Learned estimates of DFT results for known or invented materials (not first-principles results):

Formula & Functional & Remark & Formation energy [eV/atom] \\
\hline
a-Si$_{45}$Ta$_{55}$ & ML-r2SCAN+rVV10 & a learned potential made the glass & -0.27 \\
amorphous As34Si17P5Se44 & ML-r2SCAN+rVV10 & a learned potential made the glass & -0.14 \\
a-P$_{48}$Te$_{52}$ & ML-r2SCAN+rVV10 & a learned potential made the glass & 0.18 \\
amorphous Sb36Se49Te15 & ML-r2SCAN+rVV10 & a learned potential made the glass & -0.13 \\
a-SiTeYO$_x$N$_y$ (Si:Te:Y = 62:30:8, O:N = 72:28) & ML-r2SCAN+rVV10 & a learned potential made the glass & -2.04 \\
a-Ta$_{0.45}$Ti$_{0.33}$Si$_{0.22}$O$_{2.225}$ & ML-r2SCAN+rVV10 & a learned potential made the glass & -3.08 \\
a-Si–N–H (83 at.% Si, 6 at.% N and 11 at.% H, density 2.501 g/cm³) & ML-r2SCAN+rVV10 & a learned potential made the glass & 0.16 \\
a-Ge$_{43}$Ni$_{18}$Se$_{39}$ & ML-r2SCAN+rVV10 & a learned potential made the glass & -0.17 \\
amorphous B$_{35}$Co$_{27}$Fe$_{38}$ alloy & ML-DFT (r2SCAN) & a learned potential made the glass & -0.04 \\
a-W$_{0.36}$Zr$_{0.32}$Ti$_{0.17}$Si$_{0.15}$O$_{2.36}$ & ML-r2SCAN+rVV10 & a learned potential made the glass & -2.89 \\
amorphous Hf$_{23}$Mg$_{18}$Zr$_{59}$ alloy & ML-DFT (r2SCAN) & a learned potential made the glass & 0.15 \\
a-Hf$_{0.46}$Al$_{0.32}$Ti$_{0.22}$O$_{1.84}$ & ML-r2SCAN+rVV10 & a learned potential made the glass & -3.49 \\
amorphous Co43Fe31Te26 & ML-DFT (r2SCAN) & a learned potential made the glass & 0.08 \\
amorphous In$_{58}$Sb$_7$Sn$_{35}$ alloy & ML-r2SCAN+rVV10 & a learned potential made the glass & 0.07 \\
a-Ta$_{0.58}$Bi$_{0.31}$In$_{0.11}$O$_{2.08}$ & ML-r2SCAN+rVV10 & a learned potential made the glass & -2.53 \\
a-WSiHfO$_x$N$_y$ (W:Si:Hf = 49:26:25, O:N = 54:46) & ML-r2SCAN+rVV10 & a learned potential made the glass & -1.92 \\
a-Ge$_{0.96}$Si$_{0.04}$O$_2$ & ML-r2SCAN+rVV10 & a learned potential made the glass & -1.76 \\
a-In$_{0.36}$Si$_{0.28}$Mg$_{0.18}$Sn$_{0.18}$O$_{1.64}$ & ML-r2SCAN+rVV10 & a learned potential made the glass & -2.31 \\
a-Al$_{0.81}$Zn$_{0.19}$O$_{1.405}$ & ML-r2SCAN+rVV10 & a learned potential made the glass & -2.96 \\
amorphous Co80B16Zr4 & ML-DFT (r2SCAN) & a learned potential made the glass & 0.02 \\
a-SiGeO$_x$N$_y$ (Si:Ge = 77:23, O:N = 79:21) & ML-r2SCAN+rVV10 & a learned potential made the glass & -2.23 \\
a-Al$_{40}$Ga$_{27}$Te$_{33}$ & ML-r2SCAN+rVV10 & a learned potential made the glass & -0.19 \\
amorphous Al80B10Si10 & ML-DFT (r2SCAN) & a learned potential made the glass & 0.09 \\
a-Zn$_{0.44}$In$_{0.37}$Ga$_{0.19}$O$_{1.28}$ & ML-r2SCAN+rVV10 & a learned potential made the glass & -1.73 \\